ML estimates for possibly hypothetical materials.

Task: estimate the ML-r2SCANh result for MnAgGe22O46 (space group #2).
Answer: predicted band-gap energy 1.9 eV

Task: estimate the ML-HSE result for Pb3PO4F3 (space group #1).
Answer: high-frequency dielectric constant ε∞ 3.5

Q: What does ML-r²SCAN give for SnV on amorphous HfO2 (remark: a learned potential made the glass)?
A: The work per unit area to separate the interface without relaxation is 0.7 J m⁻².

Q: What does ML-r2SCAN+rVV10 with HSE06 band edges give for a film of orthorhombic Ca2GeO4(101) on cubic BP(110)?
A: The valence-band edge of Ca2GeO4 above that of BP is -2.1 eV.

Q: What does ML-r²SCAN give for Ti at infinite dilution in fcc gold?
A: The solution energy E_sol (elemental solute reference) is -1.2 eV.

Task: estimate the ML-r2SCAN+rVV10 result for Al0.51Hf0.29Zn0.2O1.545 glass (remark: a learned potential made the glass).
Answer: Young's modulus of elasticity 139 GPa

Task: estimate the ML-r2SCAN+rVV10 with HSE06 band edges result for Al on Ti's site in TiSnO3 (space group P21/m) (in the growth that favours it most) (remark: further charges may be stable).
Answer: E_form (EF at midgap) 0.2 eV

Task: estimate the ML model of a learned potential result for Al0.75Si0.18Ti0.07O1.625 glass.
Answer: density (d) 2.8 g/cm³